# A fitted model's guesses for known or invented materials

cubic Ca$_{3}$GeO$_{5}$ (P$\bar{4}$3m, No. 215) by ML-DFT-r2SCAN → shear modulus 39.0 GPa
YSc2In3Se6 (P63/mcm) by ML-r2SCAN+rVV10 → mean electron mass 0.91 electron masses
tetragonal CaIn$_{2}$O$_{4}$ (P4$_{1}$22, No. 91) by ML-DFT-HSE06 → predicted band gap 3.11 eV
amorphous Ta78La16Ti6 oxide by ML-DFT-HSE06 (remark: a learned potential made the glass) → predicted gap with tail states 4.60 eV
interface between Cd(0001) and MgF$_{2}$(101) by ML-r2SCAN+rVV10 with HSE06 band edges → electron barrier 2.63 eV
monoclinic Ca$_{2}$Rh$_{2}$In (C2/c, No. 15) by ML-r2SCAN+rVV10 → shear modulus 30.2 GPa
rhombohedral La$_{6}$Er$_{3}$AlO$_{15}$ (R$\bar{3}$, No. 148) by ML-DFT-r2SCAN → mean electron mass 1.99 electron masses
hexagonal Na$_{2}$PtIn (P6$_{3}$/mmc, No. 194) by ML-DFT-r2SCAN → predicted band gap 0.00 eV